Estimated by a model fitted to DFT

formula	method	remark	ideal work of separation [J/m^2]
Rh(001) on top of C40-type VSi2(11−21)	estimated r²SCAN+rVV10	this method has passed no lab check, and failed one on pairs that react	5.14
hexagonal AuSn(10-10) on rhombohedral AgScO2(0001)	estimated r²SCAN+rVV10	this method failed a lab check: work of separation	2.19